Estimates from a network trained on simulations for possibly hypothetical materials.

According to ML-HSE06, the point defect Bᵢ in SbB₃Se₆ in P2₁/m (remark: further charges may be stable) has a transition level above valence band (+1/0) of 1.08 eV.